Estimates, from a fitted model

For each compound: ML-estimated band gap E_g [eV]; ML-estimated thermal conductivity [W/(m K)]; ML-estimated formation enthalpy [eV/atom]
Dy3Al0.5SiS5.95O1.05, 2.8, 1.17, -2.16
Mo0.0296Ge0.7104V0.21O2, 3.1, 4.40, -2.03
BaSrZnTeO6, 3.9, 2.02, -2.36
ErAgTiS4, 1.0, 0.84, -1.49
InBi2S4F0.7Cl0.3, 1.5, 0.69, -0.73
CaCl6Hg6Se4, 2.4, 0.390, -0.86
CuHgOI, 2.1, 0.94, -0.48
Na3Si3Se10, 2.3, 1.07, -0.72
Rb2InAgBr6, 2.4, 0.54, -1.35
Na4.24Fe0.76TeO6, 2.5, 2.24, -1.78
triclinic C9K4.3H0.7O5Re (No. 2), 2.7, 1.95, -0.73
FeI2.25Br0.75, 2.3, 0.98, -0.40
PbPtS3, 1.2, 3.52, -0.38
LiBTe2, 2.4, 5.9, -0.34
Ba3Sc2O6, 4.0, 2.29, -3.41
Na2CdCl4, 5.2, 1.19, -1.80